Estimates, from a fitted model

ML-estimated elastic constant C11 [GPa]:
LaI2Cl9 is 16.6
Pb3Mg0.25Ba0.75Nb2O9 is 146
ZnMnF6 is 68
Cu0.6Au0.4 is 187
Ta0.9Au0.1 is 292
YGaS3 is 88
Ni0.06Ag0.94 is 140
Al0.47Sc0.53N is 330
Mn4As is 145
KCl0.7Br0.3O3 is 32.9
MgSb2Pb3O9 is 160
Ta0.2Fe0.8 is 253
Yb2Zr2O7 is 326
Ta0.3W0.7 (Im-3m) is 441
Si0.9Pb0.1 is 142
Rb3CaSiF9 is 61
Ge7Mo3 is 299
CdNi2STe2 is 106
Ta0.9W0.1 is 293
K2SeF6 is 33.0
Au0.05Rh0.95 is 394
RuTiB is 448
CsScSe2 is 73
Ta0.97W0.03 (Im-3m) is 275
Ho3BiO6 is 225
PbMg0.57Nb0.43O3 is 175
Ba3Cr2Br3F9 is 63
Cd0.04Mg0.96O is 298
ZrC0.846B0.094 is 426
RbCuBr3 is 22.6
LaAg4Sn8 is 102
CdSi is 107